These calculated values have been blurred a little, so none is exact

When Al substituting for Ge paired with substitutional Al on the Ge site at nearest-neighbour distance in diamond-cubic Ge (Fd-3m) is calculated with approximate HSE06, the energy of the -1/-2 transition below the conduction band bottom is 0.22 eV. We ran approximate HSE06 on an aluminum atom occupying a zinc site paired with sodium substituting for zinc in zinc-blende ZnS (F-43m) and found that its binding energy of the 0 complex is 0.75 eV. When the Mg_Zr-Si_Zr complex in monoclinic ZrO2 is calculated with approximate HSE06, the energy lowering upon pairing, Mg_Zr(-2) + Si_Zr(0) → Mg_Zr–Si_Zr(-2) is 0.56 eV. When the Ge_Al-Mg_Al complex in α-Al2O3 is calculated with approximate HSE06, the binding energy evaluated at the valence band's top is 0.11 eV.